Surrogate-model predictions

With estimated r2SCAN+rVV10, we obtain for a film of CaTi2O4(021) (Cmcm) on Nb2AlC(0001) (P63/mmc) an ideal work of separation (W_sep) of 3.62 J/m^2.
With estimated r2SCAN+rVV10, we obtain for a film of HfIr3(110) (Pm-3m) on Sb2Te(0001) (P-3m1) an ideal work of separation (W_sep) of 3.14 J/m^2.
Calculations on a film of MoN(11-20) (P63mc) on WN(10-12) (P-6m2) with estimated r2SCAN+rVV10 yield an ideal work of separation (W_sep) of 4.01 J/m^2.
Calculations on Fe(110)/Mo2N(100) with estimated r2SCAN+rVV10 (remark: this method has passed no lab check, and failed one on pairs that react) yield a separation work of 4.05 J/m^2.
With estimated r2SCAN+rVV10, we obtain for a film of ScB2(11-20) (P6/mmm) on Sr2PdO3(001) (Immm) (remark: this method failed a lab check: work of separation) an ideal work of separation (W_sep) of 1.65 J/m^2.
With estimated r2SCAN+rVV10, we obtain for a film of ScAs(100) (Fm-3m) on Sn(100) (I41/amd) an ideal work of separation (W_sep) of 0.88 J/m^2.
With estimated r2SCAN+rVV10, we obtain for a film of Si2N2O(100) (Cmc21) on LiCoO2(0001) (R-3m) an ideal work of separation (W_sep) of 1.36 J/m^2.
With estimated r2SCAN+rVV10, we obtain for a film of Li2Te(111) (Fm-3m) on MgCl2(0001) (P-3m1) an ideal work of separation (W_sep) of 0.17 J/m^2.
Calculations on I-42d CuAlTe2(001) on Fm-3m LaN(100) with estimated r2SCAN+rVV10 yield an ideal work of separation (W_sep) of 0.61 J/m^2.
Calculations on a film of ZrSi2(010) (Cmcm) on Ru2Si(010) (Pnma) with estimated r2SCAN+rVV10 yield an ideal work of separation (W_sep) of 4.46 J/m^2.
Calculations on P6/mmm ThNi2(10-11) on P4/mmm Sr2Nb5O9(001) with estimated r2SCAN+rVV10 yield an ideal work of separation (W_sep) of 1.73 J/m^2.
Calculations on a film of Nb2O5(100) (C2/c) on Zn2PN3(100) (Cmc21) with estimated r2SCAN+rVV10 yield an ideal work of separation (W_sep) of 1.75 J/m^2.
With estimated r2SCAN+rVV10, we obtain for Ag(111)/HfSiO4(101) (remark: this method failed a lab check: a work of adhesion's change between two substrates) a separation work of 0.94 J/m^2.
With estimated r2SCAN+rVV10, we obtain for a film of Cu2GeTe3(010) (Imm2) on Ti8C5(01-15) (R-3m) an ideal work of separation (W_sep) of 2.07 J/m^2.
With estimated r2SCAN+rVV10, we obtain for a film of WSi2(101) (I4/mmm) on BaPd(010) (Cmcm) an ideal work of separation (W_sep) of 1.91 J/m^2.
With estimated r2SCAN+rVV10, we obtain for a film of LiGa(111) (Fd-3m) on BaH2(100) (Pnma) (remark: this method failed a lab check: work of separation) an ideal work of separation (W_sep) of 0.87 J/m^2.
Calculations on a film of CoGe2(201) (Cmce) on TiGa3(112) (I4/mmm) with estimated r2SCAN+rVV10 yield an ideal work of separation (W_sep) of 2.32 J/m^2.
With estimated r2SCAN+rVV10, we obtain for I4/mmm La2BiO2(101) on P63/mmc MoTe2(0001) (remark: this method failed a lab check: work of separation) an ideal work of separation (W_sep) of 0.52 J/m^2.
Calculations on a film of PtTe(0001) (R-3m) on BaCu2O2(100) (I41/amd) with estimated r2SCAN+rVV10 (remark: this method failed a lab check: work of separation) yield an ideal work of separation (W_sep) of 0.73 J/m^2.
With estimated r2SCAN+rVV10, we obtain for a film of Pd(100) (Fm-3m) on Sb2S3(100) (Pnma) (remark: this method failed a lab check: work of separation) an ideal work of separation (W_sep) of 1.77 J/m^2.
With estimated r2SCAN+rVV10, we obtain for a film of SrSnO3(010) (Pnma) on La2TiO5(001) (Pnma) an ideal work of separation (W_sep) of 1.52 J/m^2.
Calculations on a film of In(101) (I4/mmm) on BaMg2P2(0001) (P-3m1) with estimated r2SCAN+rVV10 (remark: this method failed a lab check: work of separation) yield an ideal work of separation (W_sep) of 0.79 J/m^2.
With estimated r2SCAN+rVV10, we obtain for a film of ScPd3(111) (Pm-3m) on MoTe2(001) (P21/m) an ideal work of separation (W_sep) of 1.45 J/m^2.
With estimated r2SCAN+rVV10, we obtain for a film of YAg(110) (Pm-3m) on PtTe2(0001) (P-3m1) an ideal work of separation (W_sep) of 1.75 J/m^2.